At the ML-r²SCAN with HSE06 band edges level, a ZrRh3/AlP (001) Schottky junction (remark: this method failed a lab check) shows an Ec − EF at the interface of 0.65 eV.

According to ML-r²SCAN with HSE06 band edges, a ZrNi2Si2/CdTe (001) Schottky junction (remark: this method failed a lab check) has an Ec − EF at the interface of 0.56 eV.